# Approximate values from a learned model for materials that may not exist

At the ML-r2SCAN meta-GGA level, titanium molybdenum germanide (Ti3MoGe4) (space group Pm, No. 6) shows an ε_2^inter(0.5 eV) of 70.